About these data: all values are estimated by a machine-learned model of the named method and are neither calculated nor measured. Some random noise has been added.

Going by surrogate HSE06, the defect-defect binding energy for the As_O substitutional defect directly beside H on the O sublattice in rutile GeO2 (remark: all defects neutral) should be 0.51 eV.
The pairing energy (isolated neutral defects minus neutral pair, positive if bound) for Al at an interstitial site paired with the Cl_i defect at nearest-neighbour distance in TiO2 (I41/amd), according to surrogate HSE06, is 3.8 eV.
The binding energy (neutral pair relative to its separate neutral parts, positive if bound) obtained with surrogate HSE06 for one Cu atom in an interstitial position and C at a site normally held by Al in adjacent positions in the θ-Al2O3 lattice is 1.1 eV.
In surrogate HSE06, the neutral binding energy (referenced to the two isolated neutral defects, positive if pairing is favoured) associated with a complex of a single S vacancy and Ta on the Zn sublattice at nearest-neighbour separation in zinc-blende ZnS is about 1.7 eV.
The entry for bulk hexagonal BN with the B interstitial sitting right next to a single Bi atom replacing N records the surrogate HSE06 binding energy (separated minus paired, all defects neutral) as 4.1 eV.
In this work, the pair binding strength (energy by which the neutral pair lies below its separate neutral constituents) for Ni at a site normally held by La directly beside H substituting for O in rhombohedral LaAlO3 at the surrogate HSE06 level is 0.8 eV.
Going by surrogate HSE06, the complex binding energy (sum of the two neutral formation energies minus that of the neutral pair) for anatase TiO2 containing Fe occupying one Ti site and an interstitial Ta atom as nearest neighbours should be 4.26 eV.
